Approximate values: calculated results with some random noise added.

The entry for substitutional Cd on the Al or Ga site at the AlAs/GaAs(001) heterointerface (0.78×10¹⁴ per cm²) records the approximate r²SCAN segregation energy (from the interior of GaAs) as about 0.04 eV.
Note that the approximate r²SCAN segregation energy (from the interior of Si0.25Ge0.75) for N_Ge or N_Si at the Ge/Si0.25Ge0.75(001) heterointerface (0.79×10¹⁴ per cm²) (remark: another sort of site lies lower; the alloy is an ordered stand-in) is about -0.1 eV.
The short answer is that the approximate r²SCAN segregation energy (from the interior of Ge) for GaAs on Ge(001) with Sb incorporated on Ge sites at the interface (1.55×10¹⁴ per cm²) is -0.1 eV.
The approximate r²SCAN value of the segregation energy (from the interior of Ge) for O_i at the Si0.5Ge0.5/Ge(001) heterointerface (1.55×10¹⁴ per cm²) (remark: the alloy is an ordered stand-in) is -1.8 eV.
Modelling substitutional Mn on the Ga or In site at the In0.5Ga0.5As/InP(001) heterointerface (1.43×10¹⁴ per cm²) with approximate HSE06, one finds that the segregation energy (from the interior of In0.5Ga0.5As) is 0.0 eV.
The short answer is that the approximate HSE06 segregation energy (from the interior of Al0.25Ga0.75N) for Al0.25Ga0.75N on GaN(0001) with H incorporated interstitially at the interface (2.85×10¹⁴ per cm²) is 0.0 eV.
With the approximate r²SCAN functional, the segregation energy (from the interior of InP) for substitutional Te on the As or P site at the In0.5Ga0.5As/InP(001) heterointerface (0.72×10¹⁴ per cm²) works out to 0.0 eV.
The approximate r²SCAN value of the segregation energy (from the interior of Si0.75Ge0.25) for the Si0.75Ge0.25/Si(001) heterojunction with Sn on an interfacial Ge or Si site (1.69×10¹⁴ per cm²) (remark: the alloy is an ordered stand-in) is about 0.04 eV.
Within approximate r²SCAN, the segregation energy (from the interior of Si0.75Ge0.25) for O_i at the Si0.75Ge0.25/Si(001) heterointerface (0.84×10¹⁴ per cm²) (remark: the alloy is an ordered stand-in; a nearly equal site gives another shift) comes to about 0.08 eV.
Based on approximate HSE06, the segregation energy (from the interior of Si) for thallium substituted for germanium or silicon at the interface of Ge grown on Si(111) (1.95×10¹⁴ per cm²) is estimated at -0.43 eV.
Approximate r²SCAN segregation energy (from the interior of Si) for N in place of Ge or Si at the interface of Si on Si0.75Ge0.25(001) (0.83×10¹⁴ per cm²) (remark: another sort of site lies lower; the alloy is an ordered stand-in; a nearly equal site gives another shift): about -0.10 eV.
